Surrogate-model predictions

When I4/mcm Ir3Si(001) on Pm-3m LuPd(100) is calculated with surrogate r2SCAN+rVV10, the work of separation W$_{sep}$ is 5.14 J m-2.

When rhombohedral CaCN$_2$ (01$\bar{1}$2) on a cubic KBr (110) substrate is calculated with surrogate r2SCAN+rVV10, the work of separation W$_{sep}$ is 0.45 J m-2.

We ran surrogate r2SCAN+rVV10 on tetragonal V$_3$B$_2$ (201) on a hexagonal Ta$_3$AlC$_2$ (0001) substrate and found that its work of separation W$_{sep}$ is 5.59 J m-2.

We ran surrogate r2SCAN+rVV10 on Pm-3m NdZn(100) on P63/mmc Ti(10-10) and found that its work of separation W$_{sep}$ is 3.11 J m-2.

When hexagonal Ta$_5$N$_6$ (0001) on a cubic Cu$_3$Au (100) substrate is calculated with surrogate r2SCAN+rVV10, the work of separation W$_{sep}$ is 2.63 J m-2.

When P63mc CdSe(11-20) on Pnma Cd2GeAs4(001) is calculated with surrogate r2SCAN+rVV10, the work of separation W$_{sep}$ is 0.43 J m-2.

When rock-salt InTe (111) on a hexagonal C (0001) substrate is calculated with surrogate r2SCAN+rVV10, the work of separation W$_{sep}$ is 0.33 J m-2.

When rhombohedral KYS$_2$ (10$\bar{1}$4) on an orthorhombic KNbO$_3$ (010) substrate is calculated with surrogate r2SCAN+rVV10, the work of separation W$_{sep}$ is 0.84 J m-2.

When Fm-3m Pb(111) on P6/mmm LaZn5(0001) is calculated with surrogate r2SCAN+rVV10, the work of separation W$_{sep}$ is 1.68 J m-2.

We ran surrogate r2SCAN+rVV10 on orthorhombic SrSn (111) on a cubic Ge (100) substrate (remark: this method failed a lab check: work of separation) and found that its work of separation W$_{sep}$ is 1.35 J m-2.

When Pm-3n W(111) on Cmce LaOS(110) is calculated with surrogate r2SCAN+rVV10 (remark: this method failed a lab check: work of separation), the work of separation W$_{sep}$ is 2.65 J m-2.

When K(110) on Ni2B(112) (CuAl2 structure) is calculated with surrogate r2SCAN+rVV10 (remark: this method has passed no lab check, and failed one on pairs that react), the work of separation W$_{sep}$ is 1.42 J m-2.

We ran surrogate r2SCAN+rVV10 on trigonal HfSe$_2$ (0001) on a trigonal CaO$_2$H$_2$ (0001) substrate and found that its work of separation W$_{sep}$ is 0.31 J m-2.

We ran surrogate r2SCAN+rVV10 on P-3m1 HfS2(0001) on Fm-3m Cs2GeF6(110) and found that its work of separation W$_{sep}$ is 0.19 J m-2.

We ran surrogate r2SCAN+rVV10 on cubic MgAg (111) on a trigonal Sc$_2$C (01$\bar{1}$1) substrate and found that its work of separation W$_{sep}$ is 1.89 J m-2.

When orthorhombic CoB (210) on a tetragonal HfO$_2$ (001) substrate is calculated with surrogate r2SCAN+rVV10 (remark: this method failed a lab check: work of separation), the work of separation W$_{sep}$ is 1.11 J m-2.

We ran surrogate r2SCAN+rVV10 on monoclinic HfTe$_3$ (001) on a cubic VN (100) substrate and found that its work of separation W$_{sep}$ is 1.07 J m-2.

We ran surrogate r2SCAN+rVV10 on hexagonal Nb$_2$GaC (0001) on a scheelite CaWO$_4$ (101) substrate (remark: this method failed a lab check: work of separation) and found that its work of separation W$_{sep}$ is 1.62 J m-2.

When cubic Rb$_2$S (110) on a cubic SiGe (110) substrate is calculated with surrogate r2SCAN+rVV10, the work of separation W$_{sep}$ is 0.88 J m-2.

When B20 PdGa (110) on a cubic InP (110) substrate is calculated with surrogate r2SCAN+rVV10 (remark: this method failed a lab check: work of separation), the work of separation W$_{sep}$ is 1.68 J m-2.

We ran surrogate r2SCAN+rVV10 on Pm-3m LaMg(110) on Pnma MoO3(100) (remark: this method failed a lab check: work of separation) and found that its work of separation W$_{sep}$ is 4.69 J m-2.

When hexagonal LaGa$_2$ (0001) on a trigonal CaMg$_2$Bi$_2$ (0001) substrate is calculated with surrogate r2SCAN+rVV10 (remark: this method failed a lab check: work of separation), the work of separation W$_{sep}$ is 1.41 J m-2.

We ran surrogate r2SCAN+rVV10 on tetragonal LaOCl (001) on a cubic CdS (110) substrate and found that its work of separation W$_{sep}$ is 0.4 J m-2.

When Pm-3m Sc3InN(100) on Pm-3m VTc(110) is calculated with surrogate r2SCAN+rVV10, the work of separation W$_{sep}$ is 3.64 J m-2.